Machine-learning estimates, not calculations

| Compound | Method | Remark | Work per unit area to separate the interface into two free surfaces [J/m²] |
|---|---|---|---|
| Co(110) [Fm$\bar{3}$m] on CuAlO$_{2}$(10$\bar{1}$0) [P6$_{3}$/mmc] | surrogate r²SCAN+rVV10 | this method failed a lab check: work of separation | 1.3 |